Estimates, from a fitted model

For each compound: ML-estimated fundamental band gap [eV]; ML-estimated volume per atom [Å³]; ML-estimated electronic dielectric constant; ML-estimated bulk modulus [GPa]
HfS1.91Te0.09: 1.52 23.0 7.4 38
As4S16Sr3Y2: 2.36 24.2 5.4 36
K3Ta2PS11: 2.27 25.2 4.68 19
Na8Cu4.25Co0.75O10: 1.18 13.27 3.90 59
AgCs2Na2S5Ta: 2.87 28.9 3.81 20
Cu8SnO6: 1.79 12.74 6.4 100
CdS3Se3V2: 0.76 21.0 10.4 43
Br0.94N0.06F5: 3.95 15.33 2.54 11
As4Eu3Ge3S18Zn3: 2.18 22.9 5.9 37
SnPbSe3: 0.66 26.7 12.5 36
CsSe4SiSm: 2.66 30.7 5.2 22
Ag2CdSe6Zr2: 1.03 24.0 9.6 57
CuOPrTe: 2.30 19.82 8.0 75
Te0.97S0.03F4 (P212121, No. 19): 5.32 15.65 2.59 17
KCe2Tl0.99Rb0.01Se4: 1.78 30.8 5.6 36
LaMnP0.9V0.1O: 0.86 17.46 8.1 80